At the ML-r2SCAN and HSE06 level, La4NiOSe6 (P63mc) shows an elastic constant (C33) of 100 GPa.

According to ML-HSE, Er8S8I7F (Pmmn, No. 59) (remark: 4f levels left out) has a predicted least direct gap with spin-orbit coupling of 2.86 eV.